Task: estimate the ML-r2SCAN result for the (1 1 0) surface plane of In3Ga7 in C2/m.
Answer: electron work function 4.11 eV

Q: What does ML-r2SCAN+rVV10 give for Cs2TcI4Br2 in C2/m?
A: The electron effective mass is 4.4 m₀.